These calculated values have been blurred a little, so none is exact

approximate HSE06 predicts that the Y monovacancy with Ca on the Y sublattice as its nearest neighbour in bixbyite Y2O3 (remark: the host may rearrange around Ca_Y–v_Y(-1)) has a position of the -1/-3 level above the VBM of 2.98 eV.
approximate HSE06 predicts that the first-neighbour pair formed by one C atom in place of a host O atom and N occupying one O site in sapphire (Al2O3) has a -2/-3 thermodynamic level (from VBM) of 5.34 eV.
approximate HSE06 predicts that an empty C lattice site with one N atom in place of a host C atom as its nearest neighbour in 4H-SiC has a E(+3/+2) − E_VBM of 1.16 eV.
approximate HSE06 predicts that the Al_Si-Cu_i pair in low quartz (SiO2) has a transition level above valence band (+1/0) of 2.35 eV.
approximate HSE06 gives the nearest-neighbour configuration of substitutional C on the N site and the B_Al substitutional defect in wurtzite AlN (remark: B_Al–C_N(+5) has rearranged away from the named sites; B_Al–C_N(+5) may not be converged; B_Al–C_N(+3) has rearranged away from the named sites) a E(+5/+3) − E_VBM of -0.02 eV.
approximate HSE06 gives substitutional Ge on the C sublattice paired with a Ge_C substitution in diamond a ε(+1/0) referenced to the valence band edge of 0.09 eV.
approximate HSE06 gives the nearest-neighbour pair of a single N interstitial and F occupying one O site in monoclinic HfO2 (space group P21/c) (remark: F_O–N_i(-2) can rearrange into a lower defect; F_O–N_i can rearrange into a lower defect) a thermodynamic 0/-2 level above the valence band of 3.32 eV.
approximate HSE06 predicts that the first-neighbour pair formed by the Mg-on-Zr substitution and Cl on the O sublattice in monoclinic ZrO2 (remark: the host may rearrange around Cl_O–Mg_Zr(+1)) has a ε(+1/-1) − E_V of 1.06 eV.